Every entry in this file is a machine-learned estimate of what the listed functional would return, not a calculated or measured result. Some random noise has been added.

At the ML-predicted DFT-HSE06 level, the binding energy (positive if they attract) (between neutral defects) for a v_Ge-Mnᵢ pair in zincblende GeSi (No. 216, an ordered alloy) is 3.1 eV.
As for the Br-Ru pair (Br_{Ge}–Ru_{i}) in zinc-blende Si0.5Ge0.5 (#216, ordered mixed crystal), the binding energy (neutral pair from neutral constituents, positive means attraction) with ML-predicted DFT-HSE06 comes out at 2.35 eV.
With exchange and correlation described by ML-predicted DFT-HSE06, the binding energy of the complex (neutral defects, energy cost of separating the pair) for interstitial Cl next to interstitial vanadium in diamond-cubic Ge (Fd-3m) is about 0.4 eV.
Density functional theory with ML-predicted DFT-HSE06 puts the interstitial binding energy (relative to the existing neutral cluster and a distant neutral interstitial, positive if bound) for interstitial nitrogen attached to a complex of one vacancy and four Al on adjoining lattice sites in Ge at 6.1 eV.
The ML-predicted DFT-HSE06 value of the Eb (neutral pair from neutral constituents, positive means attraction) for a vacancy–calcium defect pair (V_{Si}–Ca_{Ge}) in zincblende Si₀.₅Ge₀.₅ (chemically ordered alloy) is 3.5 eV.
What does ML-predicted DFT-HSE06 give for the interstitial trapping energy (energy before capture minus energy after, neutral charge states throughout) of a single oxygen interstitial held at a vacancy whose nearest neighbours include two S in diamond cubic Si? 2.87 eV.
